Estimated by a model fitted to DFT

ML-predicted HSE run on monoclinic hafnium zirconate in Pc, monoclinic, Al-on-Zr substitution next to a Li-on-Zr substitution, ordered mixed crystal finished: binding energy (positive if they attract) (between neutral defects) = 1.4 eV
ML-HSE run on tetragonal germanium oxide, As-on-Ge substitution next to a Ga-on-Ge substitution finished: binding energy (positive if they attract) (between neutral defects) = 3.97 eV
ML-predicted HSE run on wurtzite ZnO in P63mc, C on O's site next to a vacancy of Zn finished: binding energy (positive if they attract) (C_O(+4) + v_Zn(+1) → C_O–v_Zn(+5)) = 6.03 eV
ML-estimated HSE run on θ-aluminium oxide in C2/m, monoclinic, As-on-Al substitution next to an As-on-Al substitution finished: binding energy (positive if they attract) (As_Al(-2) + As_Al(-2) → As_Al–As_Al(-4)) = -0.81 eV